Estimated by a model fitted to DFT

## wurtzite gallium mononitride (space group No. 186), complex of tantalum incorporated on the gallium sublattice and a nitrogen vacancy defect
estimated hybrid DFT (HSE06) results
remark: shallow levels aren't counted
(+2/+3) CTL above the VBM: 1.43 eV

## m-hafnium(IV) oxide, complex of sodium incorporated on the hafnium sublattice and silicon incorporated on the oxygen sublattice
estimated hybrid DFT (HSE06) results
remark: shallow levels aren't counted
(-1/+1) CTL above the VBM: 3.43 eV

## 4H-carborundum, complex of phosphorus incorporated on the carbon sublattice and platinum incorporated on the silicon sublattice
estimated hybrid DFT (HSE06) results
remark: shallow levels aren't counted
(-2/-1) CTL above the VBM: 2.61 eV

## monoclinic gallium sesquioxide, complex of carbon incorporated on the oxygen sublattice and scandium incorporated on the gallium sublattice
estimated hybrid DFT (HSE06) results
remark: shallow levels aren't counted
(-2/-1) CTL above the VBM: 3.91 eV

## alpha-aluminum(III) oxide, complex of an interstitial carbon atom and an interstitial cobalt atom
ML-predicted hybrid DFT (HSE06) results
remark: shallow levels aren't counted
(+3/+4) CTL above the VBM: 1.52 eV